Crystal; Space group; System; Method; Remark; Result
β-Al1.5In0.25Ga0.25O3/β-Al0.75In0.5Ga0.75O3 on β-Al0.75In0.25GaO3(010); -; -; an ML model of a dielectric-dependent hybrid + spin-orbit coupling; this method failed a lab check; CBO (β-Al0.75In0.5Ga0.75O3 − β-Al1.5In0.25Ga0.25O3) -1.0 eV
GeC6P2H18Br4; P21/c; -; ML-DFT (r2SCAN); -; optical dielectric constant calculated with r2SCAN 3.3
U2ZrS5; Pnma; (001) surface; an ML model of the study of adsorption in HSE06 (starting from r2SCAN+rVV10's structures); -; HSE06 adsorption energy of CO -0.6 eV
AgBiSe2; R-3m; Br_Se; ML-r2SCAN with HSE06 band edges; further charges may be stable; (+1/0) CTL above the VBM 0.7 eV
GaAsSb (Sb fraction 0.5625)/ZnCdSe (Zn fraction 0.0625), (001) orientation, at the in-plane lattice constant of InP; -; -; ML-HSE06 + spin-orbit coupling; this method failed a lab check; VBO (GaAs0.4375Sb0.5625 − Zn0.0625Cd0.9375Se) 1.2 eV
Na3Ca2TiO6; Fddd; (1 1 1) facet; ML-DFT (r2SCAN); -; surface energy γ 0.7 J m-2
Pd(111)/single-layer PtS2; -; -; ML-r2SCAN+rVV10; -; energy per unit area to separate the interface into unrelaxed slabs 1.8 J m-2
Mg6SnTe8; Fm-3m; -; ML-hybrid DFT (HSE06); -; estimated E_gap 0.1 eV
a-Si0.54Al0.32Sc0.14O1.265N0.336; -; -; an ML model of a learned potential; -; density 2.8 g/cc
Ga2Se2S; Cc; Ga migration by the vacancy mechanism, charge: 2, path: the easiest; ML-HSE06 on a learned potential's paths; -; diffusion barrier 1.0 eV
Si/ZnS0.375Se0.3125Te0.3125, (001) orientation, at the in-plane lattice constant of Ge; -; -; ML-HSE06 + spin-orbit coupling; this method failed a lab check; VBO (Si − ZnS0.375Se0.3125Te0.3125) 0.4 eV
Cr2CuSn; P21/m; -; ML-DFT (r2SCAN); -; estimated E_gap 0.0 eV